Machine-learning estimates, not calculations

crystal & space group & system & functional & migration barrier [eV] \\
\hline
ZrO2 & P42/nmc & Sn migration by the vacancy mechanism, tetragonal, on Zr's site, paired with a vacancy of Zr, charge -4 & ML-estimated DFT (r2SCAN) & 2.99 \\
indium gallium zinc oxide InGaZnO$_{4}$ & P2/m & Fe$_{i}$ diffusion, ordered crystalline, charge state 0 & ML-predicted DFT (r2SCAN) & 0.52 \\
HfO2 & P21/c & W migration by the interstitial mechanism, monoclinic, charge +6 & surrogate hybrid DFT (HSE06) & 2.44 \\
zinc telluride ZnTe & F$\bar{4}$3m & He$_{i}$ diffusion, zinc-blende, charge state 0 & ML-predicted DFT (r2SCAN) & 0.71 \\
nickel silicide NiSi & Pnma & N–vacancy pair moving on the Ni sublattice, orthorhombic & ML-estimated DFT (r2SCAN) & 2.37 \\
SiC & F$\bar{4}$3m & S–vacancy pair moving on the C sublattice, 3C, charge state +2 & ML-DFT (r2SCAN) & 5.09 \\
GeO$_{2}$ & P4$_{2}$/mnm & N$_{i}$ diffusion, rutile, charge state +3 & ML-estimated hybrid DFT (HSE06) & 1.14 \\
AlN & P63mc & S migration by the interstitial mechanism, wurtzite, charge +2 & ML-estimated DFT (r2SCAN) & 1.68 \\
Si$_{3}$N$_{4}$ & P6$_{3}$/m & C–vacancy pair moving on the N sublattice, β-phase, charge state 0 & surrogate DFT (r2SCAN) & 4.98 \\
gallium antimonide GaSb & F$\bar{4}$3m & Re–vacancy pair moving on the Ga sublattice, zinc-blende, charge state +1 & estimated DFT (r2SCAN) & 1.82 \\
C & Fd$\bar{3}$m & Ag$_{i}$ diffusion, diamond-cubic, charge state 0 & surrogate DFT (r2SCAN) & 1.86 \\
tungsten sulfide WS$_{2}$ & P6$_{3}$/mmc & Br$_{i}$ diffusion, bulk 2H, charge state -1 & surrogate DFT (r2SCAN) & 1.02 \\
gallium oxide Ga$_{2}$O$_{3}$ & C2/m & P$_{i}$ diffusion, β-phase, charge state -1 & ML-estimated DFT (r2SCAN) & 0.88 \\
aluminum oxide Al$_{2}$O$_{3}$ & R$\bar{3}$c & I–vacancy pair moving on the O sublattice, corundum, charge state -1 & ML-estimated DFT (r2SCAN) & 5.36 \\
lanthanum aluminum oxide LaAlO$_{3}$ & R$\bar{3}$c & Cu$_{i}$ diffusion, rhombohedral, charge state 0 & estimated hybrid DFT (HSE06) & 1.22 \\
Si & Fd$\bar{3}$m & Lu$_{i}$ diffusion, diamond-cubic, charge state +1 & estimated DFT (r2SCAN) & 1.82 \\
calcium fluoride CaF$_{2}$ & Fm$\bar{3}$m & Br$_{i}$ diffusion, fluorite-type, charge state -1 & surrogate DFT (r2SCAN) & 0.79 \\
ZnS & F-43m & Se migration by the interstitial mechanism, zinc-blende, charge 0 & ML-predicted hybrid DFT (HSE06) & 0.88 \\
ordered Hf$_{0.5}$Zr$_{0.5}$O$_{2}$ & Pc & Mn$_{i}$ diffusion, ordered ferroelectric, charge state +3 & surrogate DFT (r2SCAN) & 2.13 \\
yttrium oxide Y$_{2}$O$_{3}$ & Ia$\bar{3}$ & Hf$_{i}$ diffusion, bixbyite, charge state +2 & ML-predicted DFT (r2SCAN) & 2.18 \\
gallium nitride GaN & P6$_{3}$mc & Ti$_{i}$ diffusion, wurtzite, charge state +1 & ML-estimated hybrid DFT (HSE06) & 1.63 \\
zinc selenide ZnSe & F$\bar{4}$3m & Ti–vacancy pair moving on the Zn sublattice, zinc-blende, charge state -2 & estimated hybrid DFT (HSE06) & 1.56 \\
BN & F-43m & Co migration by the interstitial mechanism, zinc-blende, charge +1 & surrogate DFT (r2SCAN) & 1.32 \\
scandium oxide Sc$_{2}$O$_{3}$ & Ia$\bar{3}$ & As$_{i}$ diffusion, bixbyite, charge state +5 & ML-estimated DFT (r2SCAN) & 2.11 \\
gallium arsenide GaAs & F$\bar{4}$3m & Br–vacancy pair moving on the As sublattice, zinc-blende, charge state +3 & ML-estimated hybrid DFT (HSE06) & 2.43 \\
cadmium telluride CdTe & F$\bar{4}$3m & In$_{i}$ diffusion, zinc-blende, charge state +3 & surrogate DFT (r2SCAN) & 1.04 \\
AlAs & F-43m & Si migration by the vacancy mechanism, zinc-blende, on As's site, paired with a vacancy of As, charge 0 & ML-hybrid DFT (HSE06) & 2.59 \\
TaC & Fm-3m & La migration by the vacancy mechanism, rock-salt, on C's site, paired with a vacancy of C & estimated DFT (r2SCAN) & 4.53 \\
zinc oxide ZnO & P6$_{3}$mc & C–vacancy pair moving on the O sublattice, wurtzite, charge state +2 & estimated DFT (r2SCAN) & 1.63 \\
molybdenum sulfide MoS$_{2}$ & P6$_{3}$/mmc & P$_{i}$ diffusion, bulk 2H, charge state +3 & estimated DFT (r2SCAN) & 1.35 \\
magnesium oxide MgO & Fm$\bar{3}$m & Pt$_{i}$ diffusion, rock-salt, charge state 0 & surrogate hybrid DFT (HSE06) & 0.76 \\
beryllium oxide BeO & P6$_{3}$mc & S–vacancy pair moving on the O sublattice, wurtzite, charge state 0 & estimated hybrid DFT (HSE06) & 5.22 \\